{"formula": "K0.5Na0.5TaO3/SrSnO3 on SrTiO3(001)", "xc": "an ML model of a dielectric-dependent hybrid+SOC", "remark": "this method failed a lab check", "ΔEv (K₀.₅Na₀.₅TaO₃ relative to SrSnO₃) [eV]": 0.41}
{"formula": "β-Al1.25Ga0.75O3/β-Al0.5In0.5GaO3 on β-Al0.25In0.25Ga1.5O3(−201)", "xc": "an ML model of a dielectric-dependent hybrid+SOC", "remark": "this method failed a lab check", "ΔEv (β-Al₁.₂₅Ga₀.₇₅O₃ relative to β-Al₀.₅In₀.₅GaO₃) [eV]": -0.59}
{"formula": "BaZr0.25Ti0.75O3/LaGa0.5In0.5O3 on LaScO3(001)", "xc": "an ML model of a dielectric-dependent hybrid+SOC", "remark": "this method failed a lab check", "ΔEv (BaZr₀.₂₅Ti₀.₇₅O₃ relative to LaGa₀.₅In₀.₅O₃) [eV]": 0.15}
{"formula": "β-AlIn₀.₂₅Ga₀.₇₅O₃/β-AlIn₀.₅Ga₀.₅O₃ heterojunction grown on β-Al₀.₂₅Ga₁.₇₅O₃(001)", "xc": "an ML model of a dielectric-dependent hybrid+SOC", "remark": "this method failed a lab check", "ΔEv (β-AlIn₀.₂₅Ga₀.₇₅O₃ relative to β-AlIn₀.₅Ga₀.₅O₃) [eV]": -0.21}
{"formula": "PbTiO₃/CaZr₀.₅Ti₀.₅O₃ heterojunction grown on NaNbO₃(001)", "xc": "an ML model of a dielectric-dependent hybrid+SOC", "remark": "this method failed a lab check", "ΔEv (PbTiO₃ relative to CaZr₀.₅Ti₀.₅O₃) [eV]": 1.48}
{"formula": "PbTiO₃/LaAl₀.₇₅Sc₀.₂₅O₃ heterojunction grown on PrScO₃(001)", "xc": "an ML model of a dielectric-dependent hybrid+SOC", "remark": "this method failed a lab check", "ΔEv (PbTiO₃ relative to LaAl₀.₇₅Sc₀.₂₅O₃) [eV]": 1.10}
{"formula": "Y₀.₅Bi₀.₅ScO₃/YScO₃ heterojunction grown on SrTiO₃(001)", "xc": "an ML model of a dielectric-dependent hybrid+SOC", "remark": "this method failed a lab check", "ΔEv (Y₀.₅Bi₀.₅ScO₃ relative to YScO₃) [eV]": 1.00}
{"formula": "Ba₀.₅Ca₀.₅Zr₀.₅Hf₀.₅O₃/SrSn₀.₂₅Ti₀.₇₅O₃ heterojunction grown on KNbO₃(001)", "xc": "an ML model of a dielectric-dependent hybrid+SOC", "remark": "this method failed a lab check", "ΔEv (Ba₀.₅Ca₀.₅Zr₀.₅Hf₀.₅O₃ relative to SrSn₀.₂₅Ti₀.₇₅O₃) [eV]": -0.46}
{"formula": "NaTa0.25Sb0.75O3/K0.5Ag0.5Ta0.75Sb0.25O3 on BaTi0.5Ge0.5O3(001)", "xc": "an ML model of a dielectric-dependent hybrid+SOC", "remark": "this method failed a lab check", "ΔEv (NaTa₀.₂₅Sb₀.₇₅O₃ relative to K₀.₅Ag₀.₅Ta₀.₇₅Sb₀.₂₅O₃) [eV]": -0.53}
{"formula": "BiGaO₃/BaTiO₃ heterojunction grown on NaNbO₃(001)", "xc": "an ML model of a dielectric-dependent hybrid+SOC", "remark": "this method failed a lab check", "ΔEv (BiGaO₃ relative to BaTiO₃) [eV]": 0.69}
{"formula": "PbTiO₃/PbSnO₃ heterojunction grown on SrTiO₃(001)", "xc": "an ML model of a dielectric-dependent hybrid+SOC", "remark": "this method failed a lab check", "ΔEv (PbTiO₃ relative to PbSnO₃) [eV]": 0.59}
{"formula": "La0.5Y0.5ScO3/NaSbO3 on Sr0.5Ca0.5HfO3(001)", "xc": "an ML model of a dielectric-dependent hybrid+SOC", "remark": "this method failed a lab check", "ΔEv (La₀.₅Y₀.₅ScO₃ relative to NaSbO₃) [eV]": 0.48}